| crystal | symmetry | theory | predicted bandgap [eV] |
|---|---|---|---|
| GeNi<sub>3</sub>O<sub>5</sub> | C2/m | ML-HSE06 | 3.6 |
| Li2BaSrH6 | Fm-3m | ML-HSE06 | 2.9 |
| Fe<sub>4</sub>O<sub>15</sub>TeW<sub>3</sub>Zn<sub>2</sub> | P2<sub>1</sub>/m | ML-HSE06 | 2.1 |
| Ca<sub>3</sub>MoO<sub>6</sub> | Cmc2<sub>1</sub> | ML-HSE06 | 3.6 |
| CsCuLa<sub>2</sub>S<sub>4</sub> | Cmcm | ML-HSE06 | 1.9 |
| NaAlW2O8 | P2/c | ML-HSE06 | 4.9 |
| Sc4NBr3Cl2 | C2/m | ML-HSE06 | 0.0 |
| LiTaN2 | C2/c | ML-HSE06 | 1.9 |